{"compound": "Y2Ga3Ir", "space_group": "R-3m", "system": "(11-23) surface", "method": "ML-r2SCAN", "WF [eV]": 3.63}
{"compound": "ThLi2I6", "space_group": "Pnnm, no. 58", "method": "ML-r2SCAN+rVV10", "hole mass [m_0]": 1.70}